Surrogate-model predictions

[ML-r2SCAN+rVV10] hafnium (0001) in contact with beryllium aluminate (101) (remark: this method failed a lab check: a work of adhesion's change between two substrates): work of separation (WoS) = 2.3 J m⁻²
[ML-r2SCAN+rVV10] Sr(111) on B-ended MgB2(10−14) (aluminium diboride structure) (remark: this method has passed no lab check, and failed one on pairs that react): work of separation (WoS) = 1.8 J m⁻²
[ML-r2SCAN+rVV10] ThGe (100) on a tantalum nitride (10-11) (P-6m2) substrate: work of interfacial separation = 2.9 J m⁻²
[ML-r2SCAN+rVV10] Nb3Te4 (10-10) on a CZTS (001) substrate (remark: this method failed a lab check: work of separation): work of interfacial separation = 1 J m⁻²
[ML-r2SCAN+rVV10] gallium arsenide (111)A on a SrMg2Sb2 (0001) substrate: work of interfacial separation = 0.9 J m⁻²
[ML-r2SCAN+rVV10] Cmcm DyCl3(021) on Fm-3m Cs2SnCl6(110): work of interfacial separation = 0.2 J m⁻²
[ML-r2SCAN+rVV10] NbRu (101) on a sodium iodide (110) substrate (remark: this method failed a lab check: work of separation): work of interfacial separation = 1 J m⁻²
[ML-r2SCAN+rVV10] Nb3Se4 (11-20) on a Nb4N5 (100) substrate: work of interfacial separation = 1.2 J m⁻²
[ML-r2SCAN+rVV10] I4/mmm Gd2BiO2(001) on Fd-3m ZnFe2O4(100) (remark: this method failed a lab check: work of separation): work of interfacial separation = 3.4 J m⁻²
[ML-r2SCAN+rVV10] P4/mmm MnAl(001) on Fm-3m PbSe(110) (remark: this method failed a lab check: work of separation): work of interfacial separation = 1.5 J m⁻²
[ML-r2SCAN+rVV10] molybdenum diboride (01-12) on a NbRu (111) substrate: work of interfacial separation = 4.4 J m⁻²
[ML-r2SCAN+rVV10] hafnium (0001) in contact with quartz-structured silica (0001) (remark: this method failed a lab check: a work of adhesion's change between two substrates): work of separation (WoS) = 0.4 J m⁻²
[ML-r2SCAN+rVV10] P4/mmm TiAl(001) on Im-3m Na(110): work of interfacial separation = 1.2 J m⁻²
[ML-r2SCAN+rVV10] Gd2BiO2 (001) on an iron monostannide (0001) substrate: work of interfacial separation = 2.8 J m⁻²
[ML-r2SCAN+rVV10] iridium (111) on a BaMg2Sb2 (10-11) substrate (remark: this method failed a lab check: work of separation): work of interfacial separation = 2 J m⁻²
[ML-r2SCAN+rVV10] CoSn (10-10) on a sodium (110) substrate: work of interfacial separation = 1.3 J m⁻²